Neural-network predictions (not first-principles results):

Calculations on amorphous SiO2/HfO2 with an oxide layer of 50% W and 50% Te with ML-DFT (r2SCAN) (remark: a learned potential made the glass; this method failed a lab check; the HfO2 is largely crystalline) yield a threshold voltage shift of -0.696 V.